Estimates, from a fitted model

Columns: ML-estimated compression modulus [gigapascals]; ML-estimated formation enthalpy per atom [eV/atom]; ML-estimated temperature of fusion [K]
HSn2, 30.2, 0.07, 427
Fe₇O₃, 135, -0.72, 1388
Ce₀.₈₅C₀.₁₅N, 123, -1.6, 2036
Ba3Ti2Ge6TeO22, 88, -2.4, 1511
Ti₅Al₃N₄, 183, -1.4, 2366
CsVZnO₄, 34.0, -2.3, 1231
Tm₀.₇₅Yb₀.₂₅, 27.4, -0.03, 1360
CeGaO₃, 175, -3.1, 2050
P4/nmm CoS₀.₀₅Se₀.₉₅, 42.8, -0.33, 1229
Co₂Hg₃O₆, 119, -0.8, 1202
AlFS, 67, -2.4, 1309
Sm₂CaAl₂O₇, 173, -3.6, 2070
SSe₇, 14.6, 0.00, 474
Hg₀.₁Mg₂.₉Sb₁.₄₉₂₅Bi₀.₄₉₇₅Te₀.₀₁, 42.2, -0.45, 1154
FePIr, 220, -0.49, 1530
CeCu₂Sb₃P₂, 77, -0.48, 1164
Zr₀.₉₃Se₁.₈S₀.₂, 37.7, -1.5, 1537
Be₃Al₁.₉Cr₀.₁Si₆O₁₈, 172, -3.2, 1913
P2₁/c AlCd₂CO₃F₅, 77, -2.5, 1138
MgH4SO6, 39.7, -1.7, 680
TlZnAg9Te5S, 45.2, -0.19, 995
Mg₀.₄Sr₀.₆F₂, 71, -4.1, 1397
Im-3m Sn0.5W0.5, 154, 0.19, 1855
K₂GdBr₂Cl₃, 20.4, -2.3, 874